F-43m InSb(100) on P-3m1 CaMg2Sb2(10-11) by ML-r²SCAN+rVV10 with HSE06 band edges -> valence offset (film less substrate) 0.26 eV
Sr8NiBi5 in I-4 by ML-r²SCAN+rVV10 -> energy of formation -0.90 eV per atom
Fr2(N3)I in P4/mbm by ML-r²SCAN+rVV10 -> hole mass 2.35 m_e
In4Sn3O12(01-1)/GaAs(110) heterojunction, fit 3 by ML-r²SCAN+rVV10 with HSE06 band edges -> valence offset (film less substrate) -2.81 eV
PbGeO3–KTaxSb1−xO3 (x = 0.5) heterointerface grown on PrScO3(001) by an ML model of a dielectric-dependent hybrid+SOC (remark: this method failed a lab check) -> hole barrier from the first layer into the second 1.19 eV
PtBi2 in I4/mmm, (112) surface by ML-r²SCAN+rVV10 -> surface energy 0.52 J/m²
Cu3Sn2O7 in Cmc2_1, (110) facet by ML-r2SCAN meta-GGA -> ionization potential 6.06 eV
Si4O7 in C2/c, V_O center, in the growth that favours it most by ML-r²SCAN with HSE06 band edges (remark: further charges may be stable) -> formation energy with Fermi level in mid gap 1.54 eV
a-Si–Al–Sr–O–N (20.1 at.% Si, 14.4 at.% Al, 3.4 at.% Sr, 55.9 at.% O and 6.2 at.% N) by an ML model of a learned potential -> density 2.74 g/cm³
HfSnO4 in Cmmm, H_i center by ML-HSE06 hybrid DFT (remark: further charges may be stable) -> transition level above valence band (+1/0) 4.04 eV
SrRh2As2 in P2_1/c by ML-r2SCAN meta-GGA -> estimated band gap 0.00 eV
VCr2Pt9 in P4/mmm by ML-DFT (PBEsol) -> estimated band gap 0.00 eV
ML PtTe2 contacted by PdBi2 by ML-r²SCAN+rVV10 with HSE06 band edges (remark: this method failed a lab check) -> electron barrier 0.54 eV
ZrAl3 on a GaN(0001) substrate by ML-r2SCAN meta-GGA -> interface energy -0.13 J/m²
YCo5 on a SiGe(110) substrate by ML-r2SCAN meta-GGA -> interface energy 0.16 J/m²
CuTa/a-Al2O3, with 4.5 O/nm² at the interface by ML-r2SCAN meta-GGA (remark: a learned potential made the glass; this method failed a lab check) -> effective work function 4.52 eV
a-GeSiSeS (atomic ratio Ge:Si:Se:S = 17:19:18:46) by ML-r²SCAN+D3 (remark: a learned potential made the glass) -> formation energy -0.41 eV/atom
TmIn3(110)/CuAl2(110) by ML-r²SCAN+rVV10 (remark: this method failed a lab check) -> work of separation 1.97 J/m²
AgIn2PSe2 in I-4m2 by ML-r²SCAN+rVV10 -> mean electron mass 0.071 electron masses
a-Si–Mg–Sc–O (17.3 at.% Si, 14.2 at.% Mg, 7.9 at.% Sc and 60.6 at.% O) by ML-HSE06 hybrid DFT (remark: a learned potential made the glass) -> estimated gap with tail states 5.54 eV
ZnSiN2(100) with a Pt2B(10-10) overlayer by ML-r²SCAN+rVV10 with HSE06 band edges (remark: this method failed a lab check) -> electron barrier 2.69 eV
Co7SiI12 in R-3 by ML-r2SCAN meta-GGA -> energy of formation -0.18 eV per atom
ZrTe(10-11)/B4C(010) by ML-r²SCAN+rVV10 (remark: this method failed a lab check) -> work of separation 3.29 J/m²
LaBiIn2O6 in R32 by ML-r2SCAN meta-GGA -> energy of formation -2.12 eV per atom